ML estimates for real and hypothetical materials (not simulated directly).

[ML-r²SCAN] monoclinic Y2Sc2C3 (yttrium scandium carbide) (space group C2/m, #12) (remark: without LO-TO splitting): highest phonon wavenumber at q = 0 (without LO–TO splitting) = 601 1/cm
[an ML model of a learned potential] AsSbS glass (atomic ratio As:Sb:S = 28:30:42): dens. = 4.18 g/cm³